Machine-learning estimates, not calculations

We ran ML-r2SCAN+rVV10 on cubic Pd(100) with a cubic Ir3Ge7(110) overlayer and found that its work of separation is 3.65 J/m². When cubic YNiBi(100) with a cubic C(110) overlayer is calculated with ML-r2SCAN+rVV10, the work of separation is 2.73 J/m². When monoclinic Lu2Si2O7(110) with a tetragonal MnIr(101) overlayer is calculated with ML-r2SCAN+rVV10 (remark: this method failed a lab check: work of separation), the work of separation is 1.15 J/m². We ran ML-r2SCAN+rVV10 on a Pb(111) coating on Nb2C(01−12) (remark: this method has passed no lab check, and failed one on pairs that react) and found that its work of separation is 2.1 J/m². We ran ML-r2SCAN+rVV10 on tetragonal CuAlS2(110) with a cubic Ca2Nb2O7(110) overlayer and found that its work of separation is 0.88 J/m². When cubic Rb2PtCl6(100) with a SiO2(100) [I-42d] overlayer is calculated with ML-r2SCAN+rVV10, the work of separation is 0.33 J/m². When cubic GaAs(111)B with a cubic Co2MnSn(111) overlayer is calculated with ML-r2SCAN+rVV10 (remark: this method failed a lab check: work of separation), the work of separation is 2.97 J/m². We ran ML-r2SCAN+rVV10 on cubic ZrOS(110) with a hexagonal MoSe2(0001) overlayer and found that its work of separation is 0.29 J/m². When rhombohedral KErTe2(0001) with a cubic Si(111) overlayer is calculated with ML-r2SCAN+rVV10, the work of separation is 0.36 J/m². When orthorhombic AuSn4(001) with a cubic Co(111) overlayer is calculated with ML-r2SCAN+rVV10, the work of separation is 2.48 J/m². We ran ML-r2SCAN+rVV10 on Fm-3m TiN(100) on P213 RhSi(100) and found that its work of separation is 1.7 J/m². When hexagonal LaSeF(10-12) with a monoclinic MgMoO4(110) overlayer is calculated with ML-r2SCAN+rVV10, the work of separation is 0.77 J/m². We ran ML-r2SCAN+rVV10 on hexagonal BaAgSb(0001) with a cubic Ag(110) overlayer (remark: this method failed a lab check: work of separation) and found that its work of separation is 1.13 J/m². When cubic HoHg(100) with a cubic ScSe(100) overlayer is calculated with ML-r2SCAN+rVV10, the work of separation is 1.53 J/m². When cubic Rh(100) with a cubic Cu15Si4(100) overlayer is calculated with ML-r2SCAN+rVV10, the work of separation is 4.7 J/m². When cubic Nb3Sn(100) with a cubic Pb(100) overlayer is calculated with ML-r2SCAN+rVV10, the work of separation is 2.12 J/m². We ran ML-r2SCAN+rVV10 on an Os(0001) coating on BaO-terminated BaZrO3(001) (remark: this method failed a lab check: a work of adhesion's change between two substrates) and found that its work of separation is 0.73 J/m². We ran ML-r2SCAN+rVV10 on Fm-3m LaS(100) on P4/nmm ZrS(001) and found that its work of separation is 0.94 J/m². We ran ML-r2SCAN+rVV10 on hexagonal C(0001) with a cubic NbC(100) overlayer and found that its work of separation is 0.58 J/m². We ran ML-r2SCAN+rVV10 on tetragonal FeNi(101) with a cubic NiSi2(111) overlayer and found that its work of separation is 3.51 J/m². We ran ML-r2SCAN+rVV10 on NiAl(110) on Ti-ended Ti5Si3(10−11) (Mn5Si3 structure) (remark: this method has passed no lab check, and failed one on pairs that react) and found that its work of separation is 3.18 J/m². We ran ML-r2SCAN+rVV10 on cubic CaS(100) with a cubic KCl(100) overlayer and found that its work of separation is 0.27 J/m². When tetragonal MnGa(001) with an orthorhombic Y3Ge4(001) overlayer is calculated with ML-r2SCAN+rVV10, the work of separation is 2.59 J/m². We ran ML-r2SCAN+rVV10 on Pm-3m TlCl(110) on Pbcm PbO(100) and found that its work of separation is 0.34 J/m².